# Predictions of a model fitted to DFT for known or invented materials (not first-principles results)

When H at an interstitial site (H_{i}) in cubic strontium sulfide (SrS) in Fm-3m, no. 225 is calculated with ML-HSE06 (remark: further charges may be stable), the trap level Et − Ev (1+/0) is 2.27 eV.
When F on O's site in La2Si2O7 in C2/m is calculated with ML-r2SCAN with HSE06 band edges (remark: further charges may be stable), the trap level Et − Ev (1+/0) is 5.24 eV.
When an As dopant on a S site (As_{S}) in orthorhombic CsBa2TiCuTe2S9 in Pnma, no. 62 is calculated with ML-HSE06 (remark: further charges may be stable), the trap level Et − Ev (1+/0) is 0.52 eV.
When a Cl dopant on an O site (Cl_{O}) in triclinic C24H20N2O12 in P-1, no. 2 is calculated with ML-DD-RSH-CAM (remark: further charges may be stable), the trap level Et − Ev (1+/0) is 2.43 eV.
We ran ML-HSE06 on a C dopant on an O site (C_{O}) in hexagonal Sr2(NO3)(OH)3 in P-62m, no. 189 (remark: further charges may be stable) and found that its trap level Et − Ev (1+/0) is 2.34 eV.
When a C dopant on a Sn site (C_{Sn}) in orthorhombic zinc orthostannate (Zn2SnO4) in Imma, no. 74 is calculated with ML-DD-RSH-CAM (remark: further charges may be stable), the trap level Et − Ev (1+/0) is 1.68 eV.
We ran ML-r2SCAN with HSE06 band edges on Ba on Tl's site in TlTaS3 in Pnma (remark: further charges may be stable) and found that its trap level Et − Ev (1+/0) is 1.06 eV.
When S vacancy in SrHfS3 in Pnma is calculated with ML-r2SCAN with HSE06 band edges (remark: further charges may be stable), the trap level Et − Ev (1+/0) is 2.26 eV.
We ran ML-r2SCAN+rVV10 with HSE06 band edges on a La dopant on a Hg site (La_{Hg}) in monoclinic Mg2HgSe3 in Cc, no. 9 (remark: further charges may be stable) and found that its trap level Et − Ev (1+/0) is 2.17 eV.
When an As dopant on a S site (As_{S}) in tetragonal Al7P14W7AuS8 in P-42m, no. 111 is calculated with ML-HSE06 (remark: further charges may be stable), the trap level Et − Ev (1+/0) is 0.01 eV.
When interstitial H in Te2ZnGeSe4 in I-42m is calculated with ML-r2SCAN with HSE06 band edges (remark: further charges may be stable), the trap level Et − Ev (1+/0) is 0.76 eV.
We ran ML-HSE06 on a vanadium dopant on a Zn site in tetragonal zinc germanium arsenide (ZnGeAs2) in I-42d, no. 122 (remark: further charges may be stable) and found that its trap level Et − Ev (1+/0) is 0.55 eV.